an ML model of the study of adsorption in HSE06+D4 (starting from r²SCAN+rVV10's structures) gives the (110) surface of Al₂S₂Se in Imm2 an adsorption energy E_ads of CO calculated using HSE06 with the D4 dispersion correction of -0.74 eV.